# ML estimates for materials that may not exist (not first-principles results)

lithium aluminum selenide (LiAlSe₂) [I4₁], point defect Al_Se / ML-HSE06 hybrid DFT (remark: further charges may be stable) / E(+/0) - E_VBM: 2.18 eV
glassy B-N (11 at.% N, balance B, 2.439 g/cm3) / ML-r2SCAN+rVV10 (remark: a learned potential made the glass) / modulus of elasticity in tension: 352 GPa